Estimates for ideal, clean interfaces

W2C(101) (ζ-Fe2N type) with a Nb(110) overlayer by ML-estimated r2SCAN+rVV10 (remark: this method has passed no lab check, and failed one on pairs that react) -> work of separation 4.7 J/m²
YIr2(110) on top of ScSi(010) by ML-estimated r2SCAN+rVV10 -> work of separation 3.9 J/m²
MoP(10-11) on top of BaCu2Se2(001) by ML-estimated r2SCAN+rVV10 (remark: this method failed a lab check: work of separation) -> work of separation 2.2 J/m²
hexagonal Co(10-10) on top of Cu2HgGeS4(001) by ML-estimated r2SCAN+rVV10 (remark: this method failed a lab check: work of separation) -> work of separation 2.2 J/m²
SrRuO3(010) on top of ScAs(100) by ML-estimated r2SCAN+rVV10 -> work of separation 2.8 J/m²
NbPd3(001) on top of tetragonal MoO2(100) by ML-estimated r2SCAN+rVV10 -> work of separation 3 J/m²
YSi(010) on top of LiI(111) by ML-estimated r2SCAN+rVV10 (remark: this method failed a lab check: work of separation) -> work of separation 0.8 J/m²
Fe4N(110) on top of Co2AlSi2(11-20) by ML-estimated r2SCAN+rVV10 -> work of separation 3.5 J/m²
Pd4Se(110) on top of Mg2Si(110) by ML-estimated r2SCAN+rVV10 (remark: this method failed a lab check: work of separation) -> work of separation 3.4 J/m²
Pm-3n V3Sb(111) on P63/mmc Tl(0001) by ML-estimated r2SCAN+rVV10 -> work of separation 2 J/m²
Pd4S(100) on top of TiS3(001) by ML-estimated r2SCAN+rVV10 (remark: this method failed a lab check: work of separation) -> work of separation 1.3 J/m²
Sr2Si(001) on top of NdPO4(010) by ML-estimated r2SCAN+rVV10 -> work of separation 0.9 J/m²
Pm-3m ZrRu(110) on Cmcm ScGe(001) by ML-estimated r2SCAN+rVV10 -> work of separation 2.8 J/m²
ErMg(100) on top of Nb5N6(0001) by ML-estimated r2SCAN+rVV10 -> work of separation 3.3 J/m²
Ti2AlN(0001) on top of Hf3AlN(001) by ML-estimated r2SCAN+rVV10 -> work of separation 3.9 J/m²
Ti2InN(0001) on top of hexagonal BN(0001) by ML-estimated r2SCAN+rVV10 (remark: this method failed a lab check: work of separation) -> work of separation 1 J/m²